Surrogate-model predictions

1. c-boron nitride, Nb-Li pair (Nb_B–Li_i): ML-estimated HSE (remark: shallow levels aren't counted) ε(+/0) − Ev 4.28 eV
2. m-hafnium oxide, Li-Cu pair (Li_Hf–Cu_i): ML-HSE (remark: shallow levels aren't counted) ε(+/0) − Ev 0.85 eV
3. bixbyite indium oxide (space group No. 206), Mn-Ni pair (Mn_In–Ni_i): ML-predicted HSE (remark: shallow levels aren't counted) ε(2+/+) − Ev 2.06 eV
4. GaP (gallium phosphide), W-Zr pair (W_Ga–Zr_Ga): ML-predicted HSE (remark: shallow levels aren't counted) ε(+/0) − Ev 1.43 eV
5. zinc-blende GaAs (space group F-43m), Y on Ga's site next to a vacancy of As: ML-predicted HSE (remark: shallow levels aren't counted) ε(+/−) − Ev 0.75 eV
6. MgO (magnesium oxide), Fe-Fe pair (Fe_Mg–Fe_Mg): ML-estimated HSE (remark: shallow levels aren't counted) ε(2+/+) − Ev 2.88 eV
7. InGaZnO4 (IGZO) (space group No. 10), Li-Sb pair (Li_Ga–Sb_Zn), ordered arrangement of the alloy atoms: surrogate HSE (remark: shallow levels aren't counted) ε(+/0) − Ev 2.74 eV
8. Si (silicon), pair made of a substitutional C impurity and a vanadium interstitial defect: ML-estimated HSE (remark: shallow levels aren't counted) ε(+/0) − Ev 0.79 eV